# Learned estimates of DFT results for real and hypothetical materials

When Li2HfF6 in P-62m is calculated with ML-hybrid DFT (HSE06), the sub-bandgap reflectance is 0.039. We ran ML-hybrid DFT (HSE06) on Ag2MgO4 in I41/amd and found that its sub-bandgap reflectance is 0.15. We ran ML-DFT (r2SCAN) on Al2SiO5 in P-1 and found that its sub-bandgap reflectance is 0.07. We ran ML-r2SCAN+U and HSE06 on orthorhombic BaAcRhO₄ in Pnma, No. 62 and found that its sub-bandgap reflectance is 0.15. When monoclinic SrFeBAs₂O₈(OH)₂ in C2/c, No. 15 is calculated with ML-r2SCAN+U and HSE06, the sub-bandgap reflectance is 0.08. We ran ML-r2SCAN and r2SCAN+rVV10 on Al2BiSb in Pna21 and found that its sub-bandgap reflectance is 0.30. When trigonal Li₂SrTiO₄ in P3₁21, No. 152 is calculated with ML-hybrid DFT (HSE06), the sub-bandgap reflectance is 0.08. When NaCuMo2O8 in P4bm is calculated with ML-hybrid DFT (HSE06), the sub-bandgap reflectance is 0.12.